Crystal, Symmetry, System, Functional, Lattice contribution to thermal conductivity in the isotopically pure limit [W m-1 K-1]
DyMoB4, P61, at 300 K, ML-r²SCAN, 31.4
tetragonal tin(II) oxysulfate (Sn₂O(SO₄)), P4̄2₁c, 300 K, ML-r²SCAN, 0.69